Estimated by a model fitted to DFT

| crystal | functional | work of separation W$_{sep}$ [J/m^2] |
|---|---|---|
| orthorhombic InOF(011)/monoclinic InTaO$_{4}$(11$\bar{1}$) stack | ML-predicted r²SCAN+rVV10 | 1.58 |